{"compound": "Ni3Pt4Hf", "space_group": "I4/mmm", "system": "(114)-oriented surface", "method": "ML-r2SCAN", "DFT-r2SCAN adsorption energy of atomic hydrogen [eV]": -0.66}